compound & functional & remark & work of separation [J/m²] \\
\hline
ZnSe(110) [F$\bar{4}$3m]/ZnGa$_2$Se$_4$(001) [I$\bar{4}$] interface & ML-r2SCAN+rVV10 & this method failed a lab check & 0.58 \\
SrAg$_5$(0001) [P6/mmm]/TaVO$_5$(100) [Pnma] interface, fit 2 & ML-r2SCAN+rVV10 & this method failed a lab check & 1.10 \\
TbAs(100) [Fm$\bar{3}$m]/TiH$_2$(112) [I4/mmm] interface & ML-r2SCAN+rVV10 & this method failed a lab check & 1.47 \\
tetragonal Cu2ZnGeS4(110) on rhombohedral GeTe(11-20) & ML-r2SCAN+rVV10 & this method failed a lab check & 0.53 \\
BaZnF$_4$(010) [Cmc2$_1$]/CaF$_2$(110) [Fm$\bar{3}$m] interface & ML-r2SCAN+rVV10 & this method failed a lab check & 0.72 \\
C(0001) [P6$_3$/mmc]/Co$_2$FeAl(110) [Fm$\bar{3}$m] interface & ML-r2SCAN+rVV10 & this method failed a lab check & 0.48 \\
Ta$_5$N$_6$(0001) [P6$_3$/mcm]/ZnFe$_2$O$_4$(110) [Fd$\bar{3}$m] interface & ML-r2SCAN+rVV10 & this method failed a lab check & 3.19 \\
SnSe(100) [Pnma]/Au(110) [Fm$\bar{3}$m] interface, fit 4 & ML-r2SCAN+rVV10 & this method failed a lab check & 1.13 \\
Pnma SrZnO2(100) on P-6m2 GaSe(0001), fit 2 & ML-r2SCAN+rVV10 & this method failed a lab check & 0.38 \\
Cmcm ScSi(010) on C2 BaTi2O5(001) & ML-r2SCAN+rVV10 & this method failed a lab check & 1.22 \\
Ta(110) [Im$\bar{3}$m]/CsI(100) [Pm$\bar{3}$m] interface & ML-r2SCAN+rVV10 & this method failed a lab check & 0.55 \\
CrO$_2$(110) [P4$_2$/mnm]/InP(100) [F$\bar{4}$3m] interface, fit 2 & ML-r2SCAN+rVV10 & this method failed a lab check & 1.80 \\
ZnSe(111)B [F$\bar{4}$3m]/Ag$_3$PS$_4$(010) [Pmn2$_1$] interface & ML-r2SCAN+rVV10 & this method failed a lab check & 0.61 \\
TiSi$_2$(010) [Cmcm]/ZnTiO$_3$(10$\bar{1}$4) [R$\bar{3}$] interface & ML-r2SCAN+rVV10 & this method failed a lab check & 1.87 \\
Fm-3m Fe3Si(110) on Amm2 BaTiO3(010) & ML-r2SCAN+rVV10 & this method failed a lab check & 1.40 \\
Mo$_2$C(010) [Pbcn]/YCu$_5$(10$\bar{1}$0) [P6/mmm] interface & ML-r2SCAN+rVV10 & this method failed a lab check & 3.67 \\